ML-r²SCAN gives Pt at infinite dilution in Cr (Im-3m) an enthalpy of dissolution of the solute from its elemental form of -0.2 eV.